{"compound": "monoclinic NaIn(AsO₄)F", "space_group": "C2/c", "method": "ML-r²SCAN", "ΔE(VB1–VB2) [eV]": 0.02}
{"compound": "Se4(P2S6)3", "space_group": "Amm2", "method": "ML-r2SCAN+rVV10", "ΔE(VB1–VB2) [eV]": 0.05}
{"compound": "orthorhombic Na₂RaBr₄", "space_group": "Pbam", "method": "ML-r2SCAN+rVV10", "ΔE(VB1–VB2) [eV]": 0.00}
{"compound": "triclinic As₁₀H₇BrN₂O₂", "space_group": "P1̄", "method": "ML-r2SCAN+rVV10", "ΔE(VB1–VB2) [eV]": 0.06}
{"compound": "monoclinic Ag₂In₂Se₃S", "space_group": "C2", "method": "ML-r2SCAN+rVV10", "ΔE(VB1–VB2) [eV]": 0.07}
{"compound": "monoclinic C₁₄H₉BrN₂", "space_group": "P2₁", "method": "ML-r2SCAN+rVV10", "ΔE(VB1–VB2) [eV]": 0.00}
{"compound": "tetragonal GeCdGa₂As₄", "space_group": "I4̄", "method": "ML-r2SCAN+rVV10", "ΔE(VB1–VB2) [eV]": 0.00}
{"compound": "tetragonal HfSnO₄", "space_group": "I4₁/a", "method": "ML-r²SCAN", "ΔE(VB1–VB2) [eV]": 0.00}